Estimated by a model fitted to DFT

## molybdenite (MoS2) (space group P63/mmc), Li_Mo-Ta_Mo complex
surrogate HSE06 results
binding energy for Li_Mo(0) + Ta_Mo(-1) + h⁺ → Li_Mo–Ta_Mo(0): 0.47 eV

## monoclinic HfO2 (space group P21/c), Mn_i defect immediately neighbouring the Y-on-Hf substitution
surrogate HSE06 results
complex binding energy for total charge -2: -0.02 eV

## theta-Al2O3, Li at a site normally held by Al immediately neighbouring the Ga-on-Al substitution
ML-HSE06 results
association energy for Ga_Al(0) + Li_Al(0) → Ga_Al–Li_Al(0): -0.05 eV

## wurtzite GaN, Ca on Ga's site next to W on Ga's site
estimated HSE06 results
binding energy (positive if they attract) (Ca_Ga(-1) + W_Ga(+1) → Ca_Ga–W_Ga(0)): 0.68 eV

## monoclinic ZrO2 (space group P21/c), W_Zr substitution beside C substituting for Zr
ML-estimated HSE06 results
binding energy (positive if they attract) (between neutral defects): 0.53 eV

## quartz-type GeO2, substitutional magnesium on the germanium sublattice next to a Mn_i interstitial
surrogate HSE06 results
binding energy at E_F = the conduction band's bottom: 1.2 eV

## 4H-SiC, In at a site normally held by C immediately neighbouring one Sn atom in place of a host Si atom
ML-estimated HSE06 results
pair binding energy for a Fermi level at the valence band's top: 0.11 eV

## bixbyite In2O3, first-neighbour pair formed by the Te_O substitutional defect and one Ga atom in place of a host O atom
ML-HSE06 results
complex binding energy with E_F at the host's own trapped hole's level: -3.65 eV

## wurtzite ZnO, In_Zn-Y_Zn complex
ML-estimated HSE06 results
binding energy (positive if they attract) (In_Zn(+1) + Y_Zn(+1) → In_Zn–Y_Zn(+2)): -0.46 eV

## zinc-blende InP (space group F-43m), nearest-neighbor pair of a Zn atom occupying an In site and Ni at an In site
estimated HSE06 results
binding energy of the -1 complex: 0.08 eV

## diamond-cubic Ge (space group Fd-3m), P at a site normally held by Ge paired with one Y atom in place of a host Ge atom at nearest-neighbour distance
ML-estimated HSE06 results
binding energy with pair and constituents neutral: 1.63 eV

## In0.5Ga0.5As, with In and Ga in alternate (001) planes (the real alloy is mostly random), Hf at a Ga site next to the As vacancy
ML-predicted HSE06 results
binding energy (positive if they attract) (between neutral defects): 0.27 eV

## wurtzite AlN, Sc_Al-Y_Al complex
surrogate HSE06 results
neutral binding energy: -0.06 eV

## diamond cubic Si (space group Fd-3m), Lu on Si's site next to interstitial H
ML-predicted HSE06 results
binding energy (positive if they attract) (Lu_Si(+1) + H_i(+1) → Lu_Si–H_i(+2)): 0.69 eV

## β-Si3N4, Be on Si's site next to Cd on Si's site
estimated HSE06 results
binding energy associated with Be_Si(-2) + Cd_Si(-1) → Be_Si–Cd_Si(-3): -0.48 eV

## diamond, B_C-Zn_C complex
surrogate HSE06 results
stabilization energy of the pair in B_C(-1) + Zn_C(-2) → B_C–Zn_C(-3): -3.69 eV